Rough figures, taken from calculations and perturbed at random.

The approximate DFT-HSE06 result for the metastable transition level below conduction band (+1/0) of C on O's site next to W on Hf's site in monoclinic HfO2 (P21/c) (remark: C_O–W_Hf can rearrange into a lower defect) is about 3.43 eV.
For the vacancy–vacancy complex (V$_\text{Hf}$–V$_\text{O}$) in zircon-type HfO$_4$Si, we find the approximate DFT-HSE06 metastable transition level below conduction band (0/-1) to be about 5.50 eV.
If you need the metastable transition level below conduction band (-2/-3) for the C–Sc complex (C$_\text{O}$–Sc$_\text{Hf}$) in HfO$_4$Zr (Pc, long-range-ordered alloy), approximate DFT-HSE06 gives 3.0 eV.
Checked the approximate DFT-HSE06 metastable transition level below conduction band (-2/-3) for the Ca–Sc complex (Ca$_\text{Zr}$–Sc$_\text{Zr}$) in monoclinic O$_2$Zr and got 3.9 eV.
For a system consisting of the C–vacancy complex (C$_\text{O}$–V$_\text{O}$) in beta-Ga$_2$O$_3$ (C2/m), the approximate DFT-HSE06 metastable transition level below conduction band (+2/+1) is about 1.5 eV.
As for the O–O complex (O$_\text{F}$–O$_\text{F}$) in CaF$_2$ (Fm$\bar{3}$m), the metastable transition level below conduction band (-1/-2) with approximate DFT-HSE06 comes out at 4.36 eV.
